Note: every value here is a machine-learned estimate of the named method's result; none was calculated or measured. Some random noise has been added.

For a dopant-vacancy complex of composition BiV in Si after capturing one Ni atom in an interstitial position, the estimated HSE06 hybrid DFT incremental binding energy (separate cluster and interstitial minus the combined complex, all neutral) is 2.6 eV.
For the work of separation after relaxation for RuAl(110)/TiC(001) with 6.7e14 atoms/cm² of H between film and substrate (remark: this method has passed no lab check, and failed one on pairs that react), the estimated r2SCAN+rVV10 value is 2.0 J/m².
For a system consisting of the BaGe6/Si(110) interface with the F_i defect (remark: an idealized interface), the estimated r2SCAN meta-GGA best-site segregation energy is about -2.39 eV.
With exchange and correlation described by estimated HSE06 hybrid DFT, the trap binding energy (last interstitial only, all species neutral, positive if trapped) for an interstitial Fe atom bound to a dopant-vacancy complex of composition S4V in Ge (germanium) is 1.7 eV.
Estimated HSE06 hybrid DFT binding energy (positive if they attract) (between neutral defects) for the Al-Na pair (Al_Ge–Na_i) in zinc-blende SiGe (an ordered alloy): 1.2 eV.
Method: estimated r2SCAN meta-GGA; property: interface segregation energy (referenced to the dopant inside the semiconductor, negative if the best interface site attracts it); structure: Hf2La2O7 on Si(001) with an interstitial Ta atom at the interface (remark: an idealized interface; a learned potential made the glass); value: 0.35 eV.
For a system consisting of the Ta-Mn pair (Ta_i–Mn_Si) in zirconium silicate (I4_1/amd), the estimated HSE06 hybrid DFT E_bind (neutral defects, positive means attraction) is 6.6 eV.
At the estimated r2SCAN meta-GGA level, the relaxed interfacial work of separation for the W(110)/Pd2Si(10-11) boundary decorated with 4.7e14 B atoms per square centimetre (remark: not checked against measurements) is 2.9 J/m².
In this work, the solute segregation energy (energy with the dopant at its preferred interface site less that with it in the semiconductor) for a single Cr interstitial placed at the ErGa3-on-Ge(001) interface (remark: an idealized interface) at the estimated r2SCAN meta-GGA level is -2.8 eV.
